Machine-learning estimates, not calculations

formula  method  remark  work of separation [J/m²]
P63/mmc Ti2GaC(0001) on P21/c Co2Al9(001)  ML-estimated r²SCAN+rVV10  -  4.31
CuPd(110) on a CaO(110) (rock salt structure) substrate  ML-estimated r²SCAN+rVV10  this method failed a lab check: a work of adhesion's change between two substrates  1.67
TcP3(100) [Pnma] on top of Ba2NF(01-12) [R-3m]  ML-estimated r²SCAN+rVV10  -  0.69
Fm-3m HfB12(111) on R-3m LiPb(01-12)  ML-estimated r²SCAN+rVV10  -  1.8
YSi(111) [Cmcm] on top of AgGaSe2(110) [I-42d]  ML-estimated r²SCAN+rVV10  this method failed a lab check: work of separation  1.38
CsICl2(10-11) [R-3m] on top of CdS(10-10) [P63mc]  ML-estimated r²SCAN+rVV10  -  0.49
V5Si3(100) [I4/mcm] on top of InSb(100) [F-43m]  ML-estimated r²SCAN+rVV10  this method failed a lab check: work of separation  2.68
PdHg(111) [P4/mmm] on top of PtIn2(110) [Fm-3m]  ML-estimated r²SCAN+rVV10  -  2.17
ScSb(100) [Fm-3m] on top of HfW2(100) [Fd-3m]  ML-estimated r²SCAN+rVV10  -  2.6
P6/mmm LaGa2(10-12) on Pm-3m Cu3Au(100)  ML-estimated r²SCAN+rVV10  -  2.64
Fm-3m Pd(110) on R-3m RbLaO2(10-14)  ML-estimated r²SCAN+rVV10  this method failed a lab check: work of separation  1.44
PrMg(110) [Pm-3m] on top of GaAs(110) [F-43m]  ML-estimated r²SCAN+rVV10  this method failed a lab check: work of separation  2.09
ZrGe2(010) [Cmcm] on top of SiC(100) [F-43m]  ML-estimated r²SCAN+rVV10  this method failed a lab check: work of separation  4.07
SrTl(100) [Pm-3m] on top of SrZrO3(110) [Pm-3m]  ML-estimated r²SCAN+rVV10  this method failed a lab check: work of separation  1.01
ZrSe2(0001) [P-3m1] on top of BeO(11-20) [P63mc]  ML-estimated r²SCAN+rVV10  -  0.28
ThRh3(111) [Pm-3m] on top of Ba3P2O8(0001) [R-3m]  ML-estimated r²SCAN+rVV10  this method failed a lab check: work of separation  1
Ir(111) [Fm-3m] on top of Na2S(110) [Fm-3m]  ML-estimated r²SCAN+rVV10  this method failed a lab check: work of separation  1.31
HfB2(10-11) [P6/mmm] on top of P(010) [Cmce]  ML-estimated r²SCAN+rVV10  this method failed a lab check: work of separation  1.4
RuO2(100) [P42/mnm] on top of NbB2(10-11) [P6/mmm]  ML-estimated r²SCAN+rVV10  -  3.07
YNi2(100) [Fd-3m] on top of Re(10-11) [P63/mmc]  ML-estimated r²SCAN+rVV10  -  4.4
Mg(0001) on a Si-ended Mo5Si3(110) (W5Si3 structure) substrate  ML-estimated r²SCAN+rVV10  this method has passed no lab check, and failed one on pairs that react  1.75
NbAs(103) [I41md] on top of Au(100) [Fm-3m]  ML-estimated r²SCAN+rVV10  -  1.99
MoSi2(101) [I4/mmm] on top of As2S3(010) [P21/c]  ML-estimated r²SCAN+rVV10  this method failed a lab check: work of separation  1.27
Mg(10-10) [P63/mmc] on top of MoP(10-11) [P-6m2]  ML-estimated r²SCAN+rVV10  -  2.44